| compound | symmetry | functional | unscreened plasma frequency [eV] |
|---|---|---|---|
| CsZr42Cu4Ir7Se17 | #120 | ML-r²SCAN | 1.8 |
| Er2Pt9Ga3 | #63 | ML-r²SCAN | 3.1 |
| SiRuCrPd | #216 | ML-r²SCAN | 2.3 |
| MnAu6Zn | Cmce | ML-r²SCAN | 5.6 |